These calculated values have been blurred a little, so none is exact

InGaZnO4 (space group P2/m), Si_Ga-V_Ga complex, an ordered alloy; approximate HSE06 (remark: the host may rearrange around Si_Ga–v_Ga(+1); Si_Ga–v_Ga can rearrange into a lower defect; the host may rearrange around v_Ga(0); v_Ga can rearrange into a lower defect); binding energy (Fermi level at the valence band's top) 0.41 eV
bulk hexagonal BN, complex of a single Si atom replacing B and the N_B substitutional defect at nearest-neighbour separation; approximate HSE06 (remark: the host may rearrange around N_B–Si_B(0); the host may rearrange around N_B–Si_B(-1)); E(0/-1) − E_VBM 3.97 eV
β-Si3N4, Ti_Si substitutional defect next to P substituting for Si; approximate HSE06; energy released by the reaction P_Si(+1) + Ti_Si(0) → P_Si–Ti_Si(+1) 0.61 eV
TaC (space group Fm-3m), Ti_Ta–V_Ta pair, rock-salt; approximate r2SCAN (remark: The lowest form has the vacancy as far from the guest as the definition allows, so they may repel, and be kept together only by the definition); migration barrier (in all three dimensions) 5.77 eV
cassiterite (SnO2), Sb_Sn-V_O complex; approximate HSE06; +3/+1 level relative to the VBM 0.81 eV
HfZrO4, Ca_int, q = +2, ordered ferroelectric; approximate r2SCAN (remark: r2SCAN's barrier changed by +0.34 eV from the smaller supercell to the larger, so it may not be converged in the cell's size); migration barrier (along [1 0 0]) 2.39 eV
tetragonal SrTiO3, Nb on Ti's site next to a vacancy of O; approximate HSE06 (remark: sensitive to the host's soft mode; the perfect host can distort, which the reference lacks); binding energy with pair and constituents neutral -0.32 eV
diamond cubic Si, single Ga atom replacing Si with the Pt-on-Si substitution as its nearest neighbour; approximate HSE06; location of ε(+1/0) above the valence band edge 0 eV
wurtzite AlN (space group P63mc), Y in place of one Al atom beside substitutional Hf on the Al sublattice; approximate HSE06; binding energy with pair and constituents neutral -0.2 eV
4H-SiC, Sc-on-Si substitution and an interstitial O atom on neighbouring sites; approximate HSE06; pair binding energy at total charge 0 1.78 eV
YOF (space group R-3m), mobile interstitial Pd with charge +2, rhombohedral; approximate r2SCAN (remark: In r2SCAN the search met a form with two or more host atoms on other elements' sites, 2.6 eV under the path's top; The r2SCAN search in 96 sites also met a path whose top is at only about 2.2 eV); kinetic barrier to long-range diffusion (within the (0 0 1) plane) 2.65 eV
2H-MoS2 (space group P63/mmc), interstitial H; approximate HSE06; transition level for 0/-1 relative to the VBM 0.89 eV
In2O3 (space group Ia-3), substitutional Si on the In sublattice diffusing with a In vacancy, q = -2, bixbyite; approximate r2SCAN; long-range migration barrier (in all three dimensions) 1.91 eV
bulk 2H-WS2, Mo_W-V_S pair; approximate HSE06; binding energy associated with Mo_W(0) + v_S(-1) → Mo_W–v_S(-1) 0.16 eV
zinc-blende AlAs, Zr(i) in charge state +1, unpaired electrons: 3; approximate r2SCAN (remark: If the spin changes on the way, to 1 unpaired electrons, the barrier in r2SCAN could be as low as 1.82 eV); migration barrier (in all three dimensions) 2.72 eV
zinc-blende InP, one N atom in place of a host P atom and one Sn atom in place of a host In atom on neighbouring sites; approximate HSE06; neutral binding energy -0.14 eV
wurtzite GaN (space group P63mc), nearest-neighbour pair of substitutional Si on the Ga site and Li on the Ga sublattice; approximate HSE06; binding energy of the pair in charge state -1 0.98 eV
C (space group Fd-3m), B_C-Si_C complex; approximate HSE06; Fermi-level-dependent binding energy at mid-gap -0.98 eV
β-Ga2O3, complex of In on the Ga site and an extra, interstitial Li atom; approximate HSE06; binding energy (positive if they attract) (In_Ga(0) + Li_i(+1) → In_Ga–Li_i(+1)) 0.06 eV
ZnS (space group F-43m), W migration by the interstitial mechanism, zinc-blende, charge 0; approximate HSE06 (remark: The program warned of excitonic_instability at the lowest form or on the highest hop, so an electronic state may not be the lowest; At the highest saddle the closed shell isn't the lowest electronic state; If the spin changes on the way, to 4 unpaired electrons, the barrier in r2SCAN could be as low as 0.61 eV; If the spin changes on the way, to 4 unpaired electrons, the barrier in HSE06 could be as low as 0.64 eV; If the spin changes on the way, to 2 unpaired electrons, the barrier in r2SCAN in the smaller cell could be as low as 0.98 eV); energy barrier for diffusion (excluding formation) (in all three dimensions) 1.54 eV
zinc-blende BAs, -2 state of the interstitial C atom; approximate r2SCAN; migration barrier (at least along [0 0 1]) 1.48 eV
α-quartz SiO2, N_O substitutional defect in the first coordination shell of Sn on the Si sublattice; approximate HSE06; binding energy (positive if they attract) (between neutral defects) -0.01 eV
zinc-blende SiGe (space group F-43m), single F interstitial and Sb occupying one Si site side by side, an ordered alloy; approximate HSE06 (remark: F_i can rearrange into a lower defect); energy gain upon Sb_Si(+1) + F_i(-1) → Sb_Si–F_i(0) 0.23 eV
alpha-Al2O3 (space group R-3c), Ge on the Al site beside a Cl_O substitution; approximate HSE06; binding energy (positive if they attract) (Cl_O(+1) + Ge_Al(-2) → Cl_O–Ge_Al(-1)) 1.98 eV